Estimated by a model fitted to DFT

With surrogate HSE06, we obtain for lithium substituting for molybdenum complexed with oxygen substituting for sulfur in 2H-MoS$_{2}$ in P6$_{3}$/mmc, #194 a binding energy (> 0 is attractive) for Li$_\text{Mo}^{2-}$ + O$_\text{S}^{0}$ -> (Li$_\text{Mo}$-O$_\text{S}$)$^{2-}$ of 0.67 eV.